Estimated by a model fitted to DFT

compound; space group; system; functional; E_bind (Fermi level in the middle of the gap, isolated defects minus complex) [eV]
diamond cubic Si; #227; Sb-K pair (Sb_Si–K_i); estimated HSE; -0.35